Zn4Ti (Imma) was studied in ML-r2SCAN, where its fraction of daylight transmitted by a 10-nm-thick film equals 27 %.
The C interstitial (C_i) in LuLa3O6 (R-3) was studied in ML-r²SCAN, against HSE06's band edges, where its depth ΔE of the deepest defect level from the closer of Ec and Ev equals 2.5 eV.
Within ML-r2SCAN, Zr4SiBa2As (P-6m2) is found to have a fraction of daylight transmitted by a 10-nm-thick film of 31 %.
Within ML-r2SCAN, Mg6AgIr2PdPt2 (Fm-3m) is found to have a net magnetization of 0.03 T.
Within ML-r²SCAN+rVV10 and r²SCAN, In2TeSe2 (I41md) is found to have a highest electromechanical coupling constant K² (thickness mode) of 0.8 %.
Within ML-r²SCAN+U, NaV3O13P2 (Pna21) is found to have a DOS effective mass m*_DOS (holes) of 7 m_0.
TlVTa (Cmcm) was studied in ML-r2SCAN, where its spectral width of the hyperbolic regime equals 0.00 eV.
Within ML-r2SCAN, MgPt3Y (P4mm) is found to have a colour parameter L* of 81.